# Approximate values from a learned model for real and hypothetical materials (not simulated directly)

We ran ML-r2SCAN+rVV10 on monolayer h-BN on Ti2CCl2 and found that its Wad (unrelaxed) is 0.26 J/m2.